## Cu2 Ni1 Pd3 in P-3m1
ML-PBEsol + spin-orbit coupling results
resistivity at 300 K: 5.2 μΩ cm

## Bi3 Pd1 in Pnma
ML-DFT-r2SCAN results
resistivity at 300 K: 70 μΩ cm